{"formula": "monoclinic Ca₂TiSbO₆", "sg": "No. 11", "case": "V_Ca migration, ion charge: 2, path: the easiest", "xc": "ML-HSE06 on a learned potential's paths", "migration energy ΔE_m [eV]": 2.41}
{"formula": "orthorhombic AgHg₂GaTe₄ (010)", "sg": "No. 31", "xc": "ML-r2SCAN+rVV10", "ionization potential [eV]": 5.16}
{"formula": "hexagonal Nb₃C₂S", "sg": "No. 194", "xc": "ML-r2SCAN+rVV10", "plasma energy [eV]": 4.73}
{"formula": "Fd-3m LiZn(111) on Pnna GeAsSe(001)", "xc": "ML-r2SCAN+rVV10 with HSE06 band edges", "remark": "this method failed a lab check", "n-type Schottky barrier [eV]": 0.80}
{"formula": "rhombohedral N₁₃C₂", "sg": "No. 166", "xc": "ML-r2SCAN", "remark": "without LO-TO splitting", "highest Γ-point phonon frequency [cm^-1]": 2559}
{"formula": "hexagonal CoAg₃ (112̄0)", "sg": "No. 194", "xc": "ML-r2SCAN+rVV10", "surface formation energy [J/m²]": 1.31}
{"formula": "amorphous Sn77B23 oxide", "xc": "ML-r2SCAN+rVV10", "remark": "a learned potential made the glass", "Young's modulus of elasticity [GPa]": 113}
{"formula": "BeIn2SnN4", "sg": "Pc", "case": "(010) surface", "xc": "an ML model of the study of adsorption in HSE06 (starting from r2SCAN's structures)", "energy of adsorption of H₂O from the Heyd–Scuseria–Ernzerhof (HSE06) functional [eV]": -1.04}
{"formula": "triclinic Rb₂PbS₂", "sg": "No. 2", "xc": "ML-r2SCAN+rVV10", "G [GPa]": 7.3}
{"formula": "TaO₂ (110) [P4₂/mnm] deposited on Sb₂TeSe₂ (0001) [R3m]", "xc": "ML-r2SCAN+rVV10 with HSE06 band edges", "remark": "this method failed a lab check", "n-type Schottky barrier [eV]": -0.29}
{"formula": "monoclinic Zr₂Ta₁₀Mo₃O₃₅", "sg": "No. 15", "xc": "ML-r2SCAN+U", "remark": "without LO-TO splitting", "highest Γ-point phonon frequency [cm^-1]": 934}
{"formula": "Y2FeGe4", "sg": "Amm2", "case": "(001) surface", "xc": "ML-r2SCAN", "surface formation energy [J/m²]": 1.13}
{"formula": "trigonal Ba₂Y₂Te₅", "sg": "No. 164", "xc": "ML-r2SCAN+rVV10", "formation energy per atom [eV atom⁻¹]": -1.82}
{"formula": "BaAu2SnSe4", "sg": "I222", "xc": "ML-r2SCAN and r2SCAN+rVV10", "ion-clamped dielectric constant": 7.24}
{"formula": "Cs3Y2BiO6", "sg": "C2/m", "xc": "ML-r2SCAN+rVV10", "average electron effective mass [m_e]": 0.98}
{"formula": "Ag4Al5", "sg": "P-1", "case": "(02-3) surface", "xc": "ML-r2SCAN", "electron work function [eV]": 4.33}
{"formula": "K2MoF5", "sg": "P-1", "xc": "ML-r2SCAN+rVV10", "average electron effective mass [m_e]": 1.05}
{"formula": "orthorhombic KDyCdTe₃", "sg": "No. 63", "xc": "ML-r2SCAN+rVV10", "remark": "4f levels left out", "predicted E_gap [eV]": 1.79}
{"formula": "Mo₈₂Co₁₃Si₅ glass", "xc": "ML-r2SCAN", "remark": "a learned potential made the glass; the modulus is about 15% above a fully relaxed glass's", "Young's modulus of elasticity [GPa]": 174}
{"formula": "trigonal Rb₂Mo₃O₉(SeO₃)", "sg": "No. 159", "xc": "ML-r2SCAN, quasi-harmonic to first order", "mean linear thermal expansion coefficient at 300 K from r2SCAN [10⁻⁶/K]": 17.1}
{"formula": "Nb", "sg": "Im-3m", "case": "dilute Mn solute", "xc": "ML-r2SCAN", "solution enthalpy referenced to the pure solute element [eV]": 0.19}
{"formula": "largely disordered Tc3Sr on amorphous SiO2", "xc": "ML-r2SCAN", "remark": "a learned potential made the glass; this method failed a lab check", "gate electrode EWF [eV]": 3.01}
{"formula": "monoclinic TlBi₃Se₆ (001)", "sg": "No. 8", "xc": "ML-RPBE", "OH adsorption energy using the revised PBE functional of Hammer, Hansen and Nørskov [eV]": 1.18}
{"formula": "triclinic Zn₃₁Pt₉ (11̄0)", "sg": "No. 1", "xc": "an ML model of the study of adsorption in HSE06+D4 (starting from r2SCAN's structures)", "energy change on sulfur adsorption using the HSE06 hybrid functional with Grimme's D4 dispersion [eV]": -1.54}
{"formula": "IrMgHf2", "sg": "Fm-3m", "xc": "ML-r2SCAN+rVV10", "compression modulus [GPa]": 145}
{"formula": "crystalline AlOs on amorphous ZrO2", "xc": "ML-r2SCAN", "remark": "a learned potential made the glass; this method failed a lab check", "gate electrode EWF [eV]": 4.02}
{"formula": "tetragonal La₃Zn₃Pd₁₃Pt₃", "sg": "No. 139", "xc": "ML-r2SCAN", "plasma energy [eV]": 3.15}
{"formula": "orthorhombic Ti₃AsN", "sg": "No. 63", "case": "V_N migration, path: the easiest", "xc": "ML-r2SCAN on a learned potential's paths", "migration energy ΔE_m [eV]": 3.01}
{"formula": "ZrAlAu2", "sg": "Cmcm", "xc": "ML-r2SCAN", "G [GPa]": 53}
{"formula": "cubic V₂Sb₂O₇ (100)", "sg": "No. 227", "xc": "ML-r2SCAN", "surface formation energy [J/m²]": 0.49}
{"formula": "InTeO3", "sg": "C2/m", "case": "(10-1) surface", "xc": "ML-r2SCAN+rVV10", "ionization potential [eV]": 5.54}
{"formula": "amorphous Te₄₉As₄₁Sn₁₀", "xc": "ML-r2SCAN with HSE06's shift", "remark": "a learned potential made the glass; this method failed a lab check", "predicted Tauc bandgap E_g [eV]": 0.50}